Every entry in this file is a machine-learned estimate of what the listed functional would return, not a calculated or measured result. Some random noise has been added.

Turning to Ru in an interstitial position paired with Ag at the Si position (Ruᵢ–Ag_Si) in zincblende SiGe (F4̄3m, ordered alloy), the surrogate HSE06 E_bind (> 0 is attractive) for neutral defects amounts to about 1.7 eV.
Here the impurity-modified work of separation for the RuAl(110)-on-CaF₂(110) (fluorite type) interface carrying 2.4e14 atoms/cm² of nitrogen (remark: this method failed a lab check: a work of adhesion's change between two substrates) is given by surrogate r2SCAN+rVV10 as 0.72 J/m².
The sequential binding energy (energy with which the preformed neutral cluster holds one further neutral interstitial) that surrogate HSE06 assigns to the defect in diamond-cubic Ge (Fd-3m) made by adding an interstitial zirconium atom to a vacancy decorated with four Se on adjacent substitutional sites is 1.9 eV.
In this work, the binding energy (positive if they attract) (between neutral defects) for the vacancy-cadmium pair (V_Sb–Cd_Ga) in GaSb at the surrogate HSE06 level is 0.8 eV.
For the pairing energy (energy cost of separating the pair) for neutral defects for the O-O pair (Oᵢ–Oᵢ) in cubic scandia, the surrogate HSE06 value is 0.4 eV.
Surrogate r2SCAN predicts the segregation energy (minimum dopant energy over interface sites minus its energy within the semiconductor) for the carbon-on-Si substitution where Hf₅Ge₃ meets SiGe(100) (remark: an idealized interface) to be -2.3 eV.
In this work, the work of separation for an overlayer of Al₃Sc(111) on IrO₂(100) (rutile type) with a sheet density of 5.7e14 nitrogen atoms per cm² at the buried interface (remark: not checked against measurements) at the surrogate r2SCAN level is about 4.9 J/m².
The short answer is that the surrogate r2SCAN work of adhesion (energy per area to part the interface into relaxed surfaces, leaving the impurity where the energy is lower) for a layer of Ca(111) on a substrate of ScB₂(101̄1) (aluminium diboride type) with 8.8 fluorine atoms per square nanometre sandwiched between them (remark: not checked against measurements) is 1.5 J/m².
Note that the surrogate HSE06 binding energy for ML MoS₂ containing the zinc-on-Mo substitution and the aluminum adatom as nearest neighbours (remark: all defects neutral) is 3.7 eV.
The surrogate r2SCAN number for the separation energy per unit area (after relaxation, impurity kept on the side that minimizes the energy) of the In(101)/ZrO₂(111) (baddeleyite structure) junction incorporating a sheet density of 3.4e14 carbon atoms per cm² (remark: not checked against measurements) is 0.3 J/m².
Note on the complex formed by a substitutional Sb atom and a substitutional Sb atom in Si: complex binding energy for neutral defects (isolated defects minus complex) with surrogate HSE06 is 0.23 eV.
This section concerns an interstitial hydrogen atom bound to a vacancy decorated with two Si on adjacent substitutional sites in Ge, whose interstitial detachment energy (cost of moving the added interstitial far from the cluster, all species neutral) in surrogate HSE06 is 2.41 eV.
If you need the solute segregation energy (energy with the dopant at its preferred interface site less that with it in the semiconductor) for interstitial copper at the interface of Si(110) with an overlayer of LaSn₃ (remark: an idealized interface), surrogate r2SCAN gives -2.1 eV.
